Machine-learning estimates for known or invented materials (not simulated directly):

SrRu2Si2 [Fddd], (111) surface | ML-RPBE | work function 3.01 eV
In0.75Al0.1875Ga0.0625As/AlAs0.25Sb0.75 on InAs0.6875Sb0.3125(001) | ML-HSE06 + spin-orbit coupling (remark: this method failed a lab check) | electron barrier from the first layer into the second 1.01 eV
SiTaLaON glass (12.3 at.% Si, 12.3 at.% Ta, 10.5 at.% La, 52.6 at.% O and 12.3 at.% N) | ML-r2SCAN (remark: a learned potential made the glass) | formation energy -2.81 eV/atom
Ni₂(PO₄)F [C2/c], nickel vacancy diffusion, ion charge: 2, path: the easiest | ML-HSE06 on a learned potential's paths | migration barrier 1.32 eV
Im3̄m W(100)/Pbcm PbO(100) | ML-r2SCAN+rVV10 with HSE06 band edges (remark: this method failed a lab check) | electron barrier 0.36 eV
AuAsS [Pca21], C on S's site | ML-r2SCAN+rVV10 with HSE06 band edges (remark: further charges may be stable) | transition level above valence band (0/-1) 0.47 eV
lanthanum lutetium indium silicide (La₁₆LuIn₇Si₈) [Amm2] | ML-r2SCAN | shear modulus 30.1 GPa
lithium manganese silver sulfide (Li₃MnAg₂S₆) [C2/m] | ML-HSE06 | predicted band gap 0.00 eV
Rb₂SiS₄ [P2₁2₁2] | ML-r2SCAN+rVV10 | mean lattice thermal conductivity with one isotope of each element at 300 K by the Boltzmann equation in r2SCAN 0.58 W/(m K)
Mg5Zn4O9 [P-3m1], (01-11) surface | ML-r2SCAN | ionization potential 4.99 eV
Ba11(CN2)2N6 [P42/mnm], at 300 K | ML-r2SCAN | isotopically pure lattice thermal conductivity 0.72 W/(m K)
body-centered cubic niobium, dilute solid solution of silver | ML-r2SCAN | heat of solution from its element 0.70 eV
Sr2LuSbO6 [R-3] | ML-r2SCAN | mean electron effective mass 0.42 electron masses
Na3TlBr6 [P21/c], (10-1) surface, from the bulk band edges | ML-HSE06 | ionization potential 7.71 eV
β-(In₀.₁₂₅Ga₀.₈₇₅)₂O₃–β-Al₀.₂₅In₀.₂₅Ga₁.₅O₃ heterointerface on β-Al₁.₂₅In₀.₅Ga₀.₂₅O₃(2̄01) | an ML model of a dielectric-dependent hybrid + spin-orbit coupling (remark: this method failed a lab check) | hole barrier from the first layer into the second 0.00 eV
potassium sodium telluride (KNaTe) [P4/nmm], germanium dopant on a sodium site (Ge_Na) | ML-HSE06 (remark: further charges may be stable) | transition level above valence band (+1/0) 2.10 eV
I4̄2d CdSnAs₂(110) deposited on F4̄3m ScNiSb(110) | ML-r2SCAN+rVV10 with HSE06 band edges | valence offset (film less substrate) -0.64 eV
Rh(001)/Ga-terminated Ti₂GaC(0001) interface | ML-r2SCAN+rVV10 (remark: this method failed a lab check) | work of separation 4.99 J/m²
RbSeO₂Cl [P2₁/m] | ML-r2SCAN+U and HSE06 | electronic permittivity 3.06
Ag₂CdGeTe₄ [I4̄2m], (102) facet | ML-r2SCAN+rVV10 | surface energy 0.40 J/m²
C₁₂H₈CuI₂N₂O₄ [P2₁/c] | ML-r2SCAN+rVV10 | mean electron effective mass 16.8 electron masses
LaZrScAg [I4/m] | ML-r2SCAN | plasma frequency 2.85 eV
Li₂ZnSeS [R3m], lithium vacancy (V_Li) | ML-r2SCAN with HSE06 band edges (remark: further charges may be stable) | transition level above valence band (+1/0) 0.29 eV
Ge–As–Se glass (6 at.% Ge, 51 at.% As and 43 at.% Se) | ML-r2SCAN+D3 (remark: a learned potential made the glass) | formation energy 0.00 eV/atom
Mn-Ag-Fe compound Mn₇Ag₄Fe₅ [Cmmm] | ML-r2SCAN, quasi-harmonic to first order | mean linear thermal expansion at 300 K by r2SCAN 15.8 10⁻⁶/K
InGaAs (12.5% In)–SiSn (3.125% Sn) heterointerface on GaAs(110) | ML-HSE06 + spin-orbit coupling (remark: this method failed a lab check) | electron barrier from the first layer into the second -0.25 eV
AgCuCdSiTe4 [I-4], As on Te's site | ML-HSE06 (remark: further charges may be stable) | transition level above valence band (0/-1) 0.20 eV
Hf-Ta-Nb-Mo compound Hf₅Ta₁₂Nb₁₅Mo₈ [P3m1] | ML-r2SCAN | predicted band gap 0.00 eV
SrHf(PO4)2 [P-3] | ML-r2SCAN | formation energy -3.05 eV per atom
rhodium silicide (RhSi₄) [Pmmm], (112) facet | ML-r2SCAN | surface energy 1.09 J/m²
ZrNbMn₂Pd₄Sb₄ [I4̄] | ML-r2SCAN | bulk modulus 111 GPa
Sr4Cu2Se7 [P21/c], (100) surface | ML-r2SCAN+U | ionization potential 4.07 eV